# Values estimated by a neural network for real and hypothetical materials

Im-3m Li(100) on Fdd2 Ag2O3(010) | ML-r2SCAN+rVV10 (remark: this method failed a lab check) | work of separation: 6.50 J/m2
P63/mmc Re(10-10) on P21/m Ta2Se3(10-1) | ML-r2SCAN+rVV10 (remark: this method failed a lab check) | work of separation: 1.85 J/m2
Fm-3m Au(111) on I41md TaAs(103) | ML-r2SCAN+rVV10 (remark: this method failed a lab check) | work of separation: 1.76 J/m2
L10 MnPt(001) with an antifluorite Ir2P(100) overlayer, coincidence cell 4 | ML-r2SCAN+rVV10 (remark: this method failed a lab check) | work of separation: 5.47 J/m2
tetragonal PbClF(001) with a cubic YPd3(111) overlayer | ML-r2SCAN+rVV10 (remark: this method failed a lab check) | work of separation: 0.92 J/m2
R-3m PtCoO2(01-12) on Fm-3m NiSi2(111) | ML-r2SCAN+rVV10 (remark: this method failed a lab check) | work of separation: 2.28 J/m2
cubic CaO(100) with a hexagonal Mg(0001) overlayer | ML-r2SCAN+rVV10 (remark: this method failed a lab check) | work of separation: 0.55 J/m2
orthorhombic AlInN2(010) [wurtzite (10-10)] with an orthorhombic ScGe2(010) overlayer | ML-r2SCAN+rVV10 (remark: this method failed a lab check) | work of separation: 2.39 J/m2
hexagonal MoSe2(0001) with a X1-La2SiO5(010) overlayer | ML-r2SCAN+rVV10 (remark: this method failed a lab check) | work of separation: 0.36 J/m2
trigonal Sc2C(0001) with an AlB2-type YbSi2(10-11) overlayer | ML-r2SCAN+rVV10 (remark: this method failed a lab check) | work of separation: 2.59 J/m2
monoclinic Y2SiO5(20-1) with a cubic ZnSe(110) overlayer | ML-r2SCAN+rVV10 (remark: this method failed a lab check) | work of separation: 0.73 J/m2
tetragonal TiSb2(110) with a cubic InP(110) overlayer | ML-r2SCAN+rVV10 (remark: this method failed a lab check) | work of separation: 1.46 J/m2